Approximate values: calculated results with some random noise added.

The entry for La on AlSb(110) (remark: this method failed a lab check: a barrier's change between two contacts on one III–V crystal; this method failed a lab check: a barrier's change between two nitrides or other such compounds on Si or Ge) records the approximate r2SCAN with HSE06 band edges electron injection barrier as 0.4 eV.
Approximate r2SCAN with hybrid band edges predicts the electron injection barrier for amorphous HfTiO4 on InAs (remark: a learned potential made the glass; this method failed its lab check) to be about 2.37 eV.
For the electron injection barrier of the Nb₃Sb–CdSe(000-1) interface (remark: this method failed its lab check), approximate r2SCAN with HSE06 band edges yields about 0.52 eV.
The approximate r2SCAN with HSE06 band edges value of the electron injection barrier for the Zr₃Cu₄Si₂–diamond(001) interface (remark: this method failed its lab check) is 4.55 eV.
We consider monolayer phosphorene on NiTe2 (remark: this method failed a lab check: a barrier's change between two contacts, against spectra), for which the approximate r2SCAN+rVV10 with HSE06 band edges electron injection barrier is 1.03 eV.
For the W₅Si₃–Si(111) interface, with interfacial La (remark: this method failed its lab check), we find the approximate r2SCAN with HSE06 band edges electron injection barrier to be about 0.37 eV.
The approximate r2SCAN+rVV10 with HSE06 band edges result for the electron injection barrier of fluorite-type BaF₂(111) with a Bi(0001) overlayer is about 3.63 eV.
The electron injection barrier that approximate r2SCAN+rVV10 with HSE06 band edges assigns to YMg(100)/Y₃Al₅O₁₂(100) (remark: this method failed a lab check: a barrier's change between two metals on one substrate) is about 1.07 eV.
Method: approximate r2SCAN with HSE06 band edges; property: electron injection barrier; structure: the Zn–3C-SiC(001) interface (remark: this method failed its lab check); value: -0.1 eV.
Within approximate r2SCAN+rVV10 with HSE06 band edges, the electron injection barrier for VN(100)/AlAs(100) (remark: this method failed a lab check: a barrier's change between two metals on one substrate) comes to 1.3 eV.
The approximate r2SCAN+rVV10 with HSE06 band edges functional places the electron injection barrier for TaSi₂(0001)/LaOS(111) (remark: this method failed a lab check: a barrier's change between two metals on one substrate) at about 1.54 eV.
With the approximate r2SCAN with hybrid band edges functional, the electron injection barrier for amorphous Zr0.9Hf0.1O2 on SiGe (remark: a learned potential made the glass; this method failed its lab check) works out to 2.0 eV.
Note that the approximate r2SCAN+rVV10 with HSE06 band edges electron injection barrier for monolayer Sb₂Te₃ contacted by TiSe₂ (remark: this method failed a lab check: a barrier's change between two contacts, against spectra) is 0.37 eV.
According to approximate r2SCAN with HSE06 band edges, the electron injection barrier for ErBi on Si(001) (remark: this method failed its lab check; 4f levels left out) equals about -0.30 eV.
Method: approximate r2SCAN+rVV10 with HSE06 band edges; property: electron injection barrier; structure: Im-3m K(100) on Fm-3m MgO(100) (remark: this method failed a lab check: a barrier's change between two metals on one substrate); value: 2.5 eV.
Using approximate r2SCAN+rVV10 with HSE06 band edges, we find that the electron injection barrier for MoSi₂(001)/CaPtO₃(011) (remark: this method failed a lab check: a barrier's change between two metals on one substrate) is about 2.4 eV.
